# Machine-learning estimates for real and hypothetical materials (not first-principles results)

We ran ML-r²SCAN with HSE06 band edges on a film of HfRu on CdS(10-10) (remark: this method failed a lab check) and found that its Schottky barrier to the conduction band is 0.1 eV.

When a film of ErAs on diamond(100) is calculated with ML-r²SCAN with HSE06 band edges (remark: this method failed a lab check; 4f levels left out), the Schottky barrier to the conduction band is 4.3 eV.

We ran ML-r²SCAN with HSE06 band edges on a film of VP on Si(100) (remark: this method failed a lab check) and found that its Schottky barrier to the conduction band is 0.5 eV.

We ran ML-r²SCAN with HSE06 band edges on a film of V3Pt on GaN(10-10) (remark: this method failed a lab check) and found that its Schottky barrier to the conduction band is 0.8 eV.

We ran ML-r²SCAN with HSE06 band edges on RhTe2 on 3C-SiC(001) (remark: this method failed a lab check) and found that its Schottky barrier to the conduction band is 0.3 eV.

When a film of VAu2 on Ge(111) is calculated with ML-r²SCAN with HSE06 band edges (remark: this method failed a lab check), the Schottky barrier to the conduction band is 0.6 eV.

When a film of Zr3Ir on Si(110), with interfacial B is calculated with ML-r²SCAN with HSE06 band edges (remark: this method failed a lab check), the Schottky barrier to the conduction band is 0.4 eV.

When a film of YSe on CdS(10-10) is calculated with ML-r²SCAN with HSE06 band edges (remark: this method failed a lab check), the Schottky barrier to the conduction band is 0.0 eV.

When a film of TaS2 on ZnO(0001) is calculated with ML-r²SCAN with HSE06 band edges (remark: this method failed a lab check), the Schottky barrier to the conduction band is -0.6 eV.

We ran ML-r²SCAN with HSE06 band edges on La4Rh3 on AlGaN2(0001) (remark: this method failed a lab check) and found that its Schottky barrier to the conduction band is 0.9 eV.

When ZrMo2 on AlGaN2(0001) is calculated with ML-r²SCAN with HSE06 band edges (remark: this method failed a lab check), the Schottky barrier to the conduction band is 1.1 eV.

When a film of CrP2 on 3C-SiC(100) is calculated with ML-r²SCAN with HSE06 band edges (remark: this method failed a lab check), the Schottky barrier to the conduction band is 0.3 eV.